{"formula": "Mg(10-10)–HfSe2 monolayer interface", "xc": "ML-r2SCAN+rVV10", "unrelaxed work of separation [J/m²]": 0.64}
{"formula": "AsCl3Sr2Yb", "sg": "P4/mmm, tetragonal", "xc": "ML-HSE06", "estimated band gap [eV]": 1.70}
{"formula": "fcc molybdenum", "case": "dilute Te dopant", "xc": "ML-r²SCAN", "heat of solution from its element [eV]": 1.50}
{"formula": "Al12Cu9Pd3Sr", "sg": "P4/mmm, tetragonal", "xc": "ML-r²SCAN", "phonon-limited resistivity at 300 K [μΩ cm]": 9.7}
{"formula": "At8Cu2PaTl", "sg": "P-1, triclinic", "xc": "ML-r2SCAN+U+rVV10", "mean electron effective mass [m_e]": 11.2}
{"formula": "In3Ir2Zn3", "sg": "P-62m, hexagonal", "xc": "ML-r²SCAN", "formation energy [eV/atom]": -0.18}
{"formula": "glassy 71HfO2-29Lu2O3 (mol%)", "xc": "ML-r2SCAN+rVV10", "remark": "a learned potential made the glass", "Young's modulus [GPa]": 136}
{"formula": "Al0.125Ga0.875P/GaAs0.4375P0.5625 heterojunction on a (001) GaP0.6875Sb0.3125 substrate", "xc": "ML-HSE06 with spin–orbit coupling", "remark": "this method failed a lab check", "hole barrier from the first layer into the second [eV]": -0.20}
{"formula": "GaN–a-Zr0.7Mg0.3O1.7 interface", "xc": "ML-r2SCAN with hybrid band edges", "remark": "a learned potential made the glass; this method failed a lab check", "electron barrier [eV]": 1.51}
{"formula": "Co4Ni", "sg": "Cmcm, orthorhombic", "xc": "ML-r²SCAN", "phonon-limited resistivity at 300 K [μΩ cm]": 2.86}
{"formula": "Ac3C4N8Nd3", "sg": "Pmm2, orthorhombic", "xc": "ML-r²SCAN", "shear modulus [GPa]": 48.2}
{"formula": "AgCl(100) on a WO3(001) substrate", "xc": "ML-r2SCAN+rVV10 with HSE06 band edges", "valence offset (film less substrate) [eV]": 1.42}
{"formula": "ZrNi2Ga on GaN(0001)", "xc": "ML-r2SCAN with HSE06 band edges", "remark": "this method failed a lab check", "electron barrier [eV]": 0.78}
{"formula": "glassy 71WO3-29ZrO2 (mol%)", "xc": "ML-r²SCAN", "remark": "a learned potential made the glass", "static dielectric constant": 12.0}
{"formula": "strontium magnesium tungstate", "sg": "R3, rhombohedral", "xc": "ML-HSE06", "static dielectric constant": 21.2}
{"formula": "W(110)/ruthenium diboride-structured RuB2(210) stack", "xc": "ML-r2SCAN+rVV10", "remark": "this method failed a lab check", "work of separation [J/m²]": 4.68}
{"formula": "BaIr2O6Sn", "sg": "C2/m, monoclinic", "xc": "ML-r²SCAN", "bulk modulus [GPa]": 99}
{"formula": "Ni(111)/V-terminated aluminium diboride-structured VB2(0001) stack", "xc": "ML-r2SCAN+rVV10", "remark": "this method failed a lab check", "work of separation [J/m²]": 5.49}
{"formula": "Ca2SiO4", "sg": "P21/c", "case": "Al on Si's site", "xc": "ML-r2SCAN with HSE06 band edges", "remark": "further charges may be stable", "transition level above valence band (0/-1) [eV]": 1.40}
{"formula": "Al2Ca4OSr2", "sg": "C2/m, monoclinic", "case": "(11-1) face", "xc": "ML-r²SCAN", "surface energy [J/m2]": 0.60}
{"formula": "O6Sc2W", "sg": "P42/mnm, tetragonal", "case": "La incorporated on the Sc sublattice", "xc": "ML-r2SCAN with HSE06 band edges", "remark": "further charges may be stable", "transition level above valence band (+1/0) [eV]": 0.63}
{"formula": "Be7Cd14CrO24", "sg": "Imm2, orthorhombic", "case": "(010) face, from the bulk band edges", "xc": "ML-r²SCAN", "ionization energy [eV]": 5.64}
{"formula": "CuZn(110)/Mg-terminated cubic perovskite-structured KMgF3(001) stack", "xc": "ML-r2SCAN+rVV10 with HSE06 band edges", "electron barrier [eV]": 4.78}
{"formula": "Al3Cr4Si3", "sg": "Pm, monoclinic", "xc": "ML-r²SCAN", "mean linear thermal expansion at 300 K [ppm/K]": 11.8}
{"formula": "TiTl on amorphous SiO2", "xc": "ML-r²SCAN", "remark": "a learned potential made the glass", "unrelaxed work of separation [J/m²]": 0.27}
{"formula": "BaGa2Se3S", "sg": "Ama2", "xc": "ML-r²SCAN", "mean lattice thermal conductivity with one isotope of each element at 300 K by the Boltzmann equation in r2SCAN [W/(m K)]": 1.65}
{"formula": "B2Cr2NOY2", "sg": "Pmmm, orthorhombic", "xc": "ML-r²SCAN", "plasma frequency [eV]": 2.29}
{"formula": "PbSe(100) on a La2Si2O7(011) substrate", "xc": "ML-r2SCAN+rVV10 with HSE06 band edges", "valence offset (film less substrate) [eV]": 2.56}
{"formula": "CaPtO3", "sg": "Cmcm", "case": "O migration by the vacancy mechanism, path: the easiest", "xc": "ML-r2SCAN on a learned potential's paths", "migration barrier [eV]": 1.80}
{"formula": "β-Al0.75Ga1.25O3/β-Al0.75In0.5Ga0.75O3 heterojunction on a (001) β-AlIn0.25Ga0.75O3 substrate", "xc": "an ML model of a dielectric-dependent hybrid with spin–orbit coupling", "remark": "this method failed a lab check", "electron barrier from the first layer into the second [eV]": -0.61}
{"formula": "amorphous Ge14Ga10Se76", "xc": "ML-r2SCAN+D3", "remark": "a learned potential made the glass", "formation energy [eV/atom]": -0.19}
{"formula": "CaO14SrTa3Tl3", "sg": "R-3m, rhombohedral", "xc": "ML-r2SCAN+rVV10", "estimated band gap [eV]": 1.38}